Provenance: each value below was estimated by a machine-learned model emulating the named method, and none was calculated or measured. Some random noise has been added.

This section concerns the tellurium-on-Si substitution at an interface site in the Pt₂Si (ThH2 type)/SiGe (001) stack (remark: an idealized interface), whose minimum segregation energy (interface minus semiconductor interior, at the most favourable site) in surrogate r2SCAN meta-GGA is -0.70 eV.
For a system consisting of the platinum interstitial at the buried interface of ScGa-covered SiGe (110) (remark: an idealized interface), the surrogate r2SCAN meta-GGA solute segregation energy (energy with the dopant at its preferred interface site less that with it in the semiconductor) is about -2.3 eV.
Surrogate r2SCAN meta-GGA best-site segregation energy (interface minus semiconductor interior) for an interstitial zirconium atom at the interface between a-Y₀.₈Ta₀.₂O₁.₇ and SiGe₃ (001) (remark: an idealized interface; a learned potential made the glass): -5.63 eV.
The surrogate r2SCAN meta-GGA functional places the interfacial segregation energy (energy at the preferred interface site, taking the semiconductor interior as zero) for a-La₂O₃ on Si (001) with an interstitial tungsten atom at the interface (remark: an idealized interface; a learned potential made the glass) at 0.3 eV.
Surrogate r2SCAN meta-GGA predicts the bulk-to-interface transfer energy (dopant energy at the best interface site minus that in the semiconductor) for the zinc-on-Ge substitution at the buried interface of Os-covered Ge (110) (remark: an idealized interface) to be about -0.9 eV.
For an interface between LaGe and Si (110) containing one sodium atom in an interstitial position (remark: an idealized interface), the interface segregation energy (lowest-energy interface site minus semiconductor bulk site) expected from surrogate r2SCAN meta-GGA is -1.55 eV.
Based on surrogate r2SCAN meta-GGA, the interface segregation energy for the sulfur-on-Ge substitution located at the Ge (001)/a-TiZrO₄ boundary (remark: an idealized interface; a learned potential made the glass) is estimated at -1.56 eV.
System: the Nb₃Ga₂ (relaxed from COD 1523839)/Si (110) interface with a single lithium interstitial (remark: an idealized interface); functional: surrogate r2SCAN meta-GGA; bulk-to-interface segregation energy: -0.6 eV.
Note that the surrogate r2SCAN meta-GGA segregation energy per dopant atom for substitutional tellurium at the V₃Ir/Si (001) interface (remark: an idealized interface) is about -2.7 eV.
Note that the surrogate r2SCAN meta-GGA energy of segregation (dopant at the optimal interface site minus dopant in the semiconductor) for a single selenium atom replacing Si at the SiGe (110) face beneath a layer of Ca (remark: an idealized interface) is about -2.4 eV.
The surrogate r2SCAN meta-GGA interface segregation energy (lowest-energy interface site minus semiconductor bulk site) for the Mo₃Ge (A15)/Si (001) interface with the Cr_i defect (remark: an idealized interface) is about -3.1 eV.
Note on the TaC/Ge (110) interface with interstitial sulfur (remark: an idealized interface): interface segregation energy (lowest-energy interface site minus semiconductor bulk site) with surrogate r2SCAN meta-GGA is -2.58 eV.
[surrogate r2SCAN meta-GGA] The energy of segregation (dopant at the optimal interface site minus dopant in the semiconductor) for the S_i defect placed at the Ca (fcc)-on-Si (111) interface (remark: an idealized interface) is about -5.01 eV.
The surrogate r2SCAN meta-GGA data give the interfacial segregation energy for an interface between Be and Ge (111) containing substitutional phosphorus (remark: an idealized interface) as -1.2 eV.
The entry for interstitial molybdenum at the interface of Rh on Ge (110) (remark: an idealized interface) records the surrogate r2SCAN meta-GGA segregation energy (best interface site versus semiconductor bulk, negative values favour pile-up) as -1.5 eV.
Here the segregation energy (best interface site versus semiconductor bulk, negative values favour pile-up) for a single boron interstitial at the interface that Si (111) forms with VIr (remark: an idealized interface) is given by surrogate r2SCAN meta-GGA as -2.1 eV.
